Estimated by a model fitted to DFT

SiC, -3 state of N(Si) diffusing via V(Si), 4H | ML-r2SCAN | activation energy for migration: 5.45 eV
ZrSiO4, Fe atom at an interstitial site, q = +2, zircon-type | ML-estimated HSE06 | long-range migration barrier: 0.45 eV
TiO2 [I41/amd], Mn_i [+2], anatase | estimated r2SCAN | rate-limiting migration barrier: 0.84 eV
Al2O3, interstitial C atoms, q = +4, θ-phase | ML-predicted HSE06 | energy barrier for diffusion (excluding formation): 1.7 eV
GeO2 [P42/mnm], interstitial Ga atom in charge state +1, rutile | estimated r2SCAN | migration barrier: 0.59 eV
Hf0.5Zr0.5O2 in hafnia's polar orthorhombic form, with Hf and Zr in alternate (001) planes, +1 state of Al(i) | ML-predicted HSE06 | hopping barrier for long-range diffusion: 2.06 eV
HfO2 [Pca21], migration of interstitial rhenium, polar orthorhombic, charge +1 | estimated r2SCAN | migration barrier: 2.55 eV
Cu2O, Sn in interstitial configuration in the +4 charge state, cuprite | ML-r2SCAN | energy barrier for diffusion (excluding formation): 1.06 eV
CoSi2 [Fm-3m], Cd_Co bound to a nearest-neighbour Co vacancy, fluorite-type | estimated r2SCAN | energy barrier for diffusion (excluding formation): 2.8 eV
LaAlO3 [R-3c], interstitial Fe in the +3 charge state, rhombohedral | ML-HSE06 | energy barrier for diffusion (excluding formation): 2.18 eV
crystalline InGaZnO4, with Ga and Zn ordered in rows, 0 state of Te in interstitial configuration | surrogate HSE06 | activation energy for migration: 0.68 eV
ZnSe [F-43m], Ta migration by the vacancy mechanism, zinc-blende, on Zn's site, paired with a vacancy of Zn, charge -2 | ML-r2SCAN | migration barrier: 1.66 eV
CdTe, Ge substituting Cd and migrating via a Cd vacancy carrying total charge -2, zinc-blende | estimated r2SCAN | energy barrier for diffusion (excluding formation): 1.54 eV
C [Fd-3m], Mn interstitial carrying total charge +3, diamond-cubic | surrogate HSE06 | kinetic barrier to long-range diffusion: 2.19 eV
Y3Al5O12 [Ia-3d], interstitially diffusing W in the +2 charge state, garnet | surrogate r2SCAN | long-range migration barrier: 1.41 eV
monoclinic zirconium oxide [#14], vanadium diffusing interstitially, 2+ charge state | ML-predicted DFT-HSE06 | migration barrier: 2.7 eV
fluorite-type NiSi2, Sn on Si moving with a neighbouring V_Si | ML-r2SCAN | energy barrier for diffusion (excluding formation): 1.83 eV
Ge, -1 state of diffusing Au interstitials, diamond-cubic | ML-estimated HSE06 | migration energy: 0.7 eV
AlAs [F-43m], N_As bound to a nearest-neighbour As vacancy in charge state +1, zinc-blende | ML-predicted r2SCAN | kinetic barrier to long-range diffusion: 2.66 eV
ZrN, I substituting N and migrating via a N vacancy, rock-salt | ML-predicted r2SCAN | migration barrier: 3.79 eV
YOF [R-3m], +4 state of Hf in interstitial configuration, rhombohedral | estimated r2SCAN | energy barrier for diffusion (excluding formation): 2.14 eV
GaP [F-43m], migration of interstitial Ta, zinc-blende, charge +1 | ML-predicted r2SCAN | long-range migration barrier: 1.52 eV
TiSi2 [Fddd], Re hopping via vacancies, C54, on Ti's site, paired with a vacancy of Ti | ML-r2SCAN | migration barrier: 4.72 eV
fcc Al, substitutional Lu on the Al sublattice diffusing with a Al vacancy | ML-estimated r2SCAN | migration barrier: 1.69 eV